# Neural-network predictions for materials that may not exist (not simulated directly)

| Formula | Symmetry | Case | Functional | Remark | Result |
|---|---|---|---|---|---|
| Hf/4H-SiC(000$\bar{1}$) interface | - | - | ML-r2SCAN with HSE06 band edges | this method failed a lab check | electron Schottky barrier 0.74 eV |
| LiInP2O7 | P-1 | - | ML-r2SCAN | - | m$_{h}$ 7.2 m_0 |
| amorphous Al76Zr13Ti11 oxide | - | - | ML-r2SCAN+rVV10 | a learned potential made the glass | energy of formation ΔE$_{f}$ -3.30 eV/atom |
| MgAs$_{2}$O$_{6}$ | C2/c, no. 15 | oxygen vacancy (VO) | ML-r2SCAN with HSE06 band edges | further charges may be stable | charge-state transition level (+1/0) referenced to the VBM 1.66 eV |
| (001)-oriented YNiRuGe$_{2}$ surface | I$\bar{4}$m2, no. 119 | - | ML-r2SCAN | - | surface formation energy 1.39 J/m² |
| Y2O3F | P4/ncc | O vacancy | ML-DD-RSH-CAM | further charges may be stable | charge-state transition level (0/-1) referenced to the VBM 4.56 eV |
| Rb$_{2}$Sr$_{3}$Zn$_{6}$Br$_{3}$Cl$_{17}$ | P2$_{1}$, no. 4 | - | ML-r2SCAN+rVV10 | - | m$_{h}$ 6.1 m_0 |
| AgNO$_{3}$·3H$_{2}$O | Cmcm, no. 63 | - | ML-r2SCAN+rVV10 | - | estimated E$_{g}$ 2.74 eV |
| KW$_{5}$SnBiTe$_{7}$ | P1, no. 1 | - | ML-r2SCAN | - | bulk modulus B$_{0}$ 28.9 GPa |
| PaRu | Fmmm, no. 69 | - | ML-r2SCAN | - | enthalpy of formation -0.48 eV/atom |
| non-crystalline B$_{0.7}$N$_{0.3}$:H (30 at.% H, ρ = 2.598 g/cm³) | - | - | ML-r2SCAN+rVV10 | a learned potential made the glass | Young's modulus E 403 GPa |
| Na$_{4}$NbBi$_{3}$TeO$_{12}$ | P312, no. 149 | - | ML-r2SCAN+rVV10 | - | m$_{h}$ 2.20 m_0 |